Al3AsS3 (space group No. 62) was studied in ML-r²SCAN shifted to the HSE06 gap, where its photon energy hν at the 1 per micron onset of direct absorption equals 3.51 eV.
RbLa2IO6 (space group No. 58) was studied in ML-r²SCAN, where its energy separation ΔE to the next valence band equals 0.002 eV.
Within ML-r²SCAN+rVV10, Fr2Ca3Sc6Au6S16 (space group No. 2) is found to have a specific heat at constant volume at 298 K of 0.298 J g⁻¹ K⁻¹.
KI(100)/K2PtS2(011), lattice match 2 was studied in ML-r²SCAN+rVV10, where its interfacial dipole energy equals 0.60 eV.
Rb3MgGaHg2F12 (space group No. 160) was studied in ML-r²SCAN, where its first-moment Debye temperature equals 408 K.
Within ML-r²SCAN, CaBe2N2 (space group No. 164) (evaluated at temperature T = 300 K) is found to have a four-phonon scattering as a percentage of all scattering of heat-carrying phonons of 4.70.
Within ML-HSE06, NaLi2PaO4 (space group No. 10) is found to have a predicted energy gap including spin-orbit interaction of 4.73 eV.
MnMgCo4 (space group F-43m) was studied in ML-r²SCAN, where its magnetization M equals 1.729 μB/atom.